Surrogate-model predictions

The W-Co pair (W_Hf–Co_i) in o-HfO2 [Pca21] was studied in estimated HSE06 (remark: shallow levels aren't counted), where its trap level E_t − E_v (+2/+1) equals 3.22 eV.
Within ML-HSE06, the C-N pair (C_O–N_i) in α-quartz SiO2 [P3221] (remark: shallow levels aren't counted) is found to have a trap level E_t − E_v (−1/−3) of 6.81 eV.
Within ML-predicted HSE06, the C-Be pair (C_Si–Be_i) in β-Si3N4 (remark: shallow levels aren't counted) is found to have a trap level E_t − E_v (+1/0) of 2.41 eV.
The I-Re pair (I_O–Re_Hf) in Hf1 O4 Zr1 [Pc] (an ordered alloy) was studied in surrogate HSE06 (remark: shallow levels aren't counted), where its trap level E_t − E_v (−2/−3) equals 5.04 eV.